- Mg₂Zn₂Ir₃Pd₆(010) slab (Immm, #71): ML-RPBE adsorption energy of H by RPBE -0.32 eV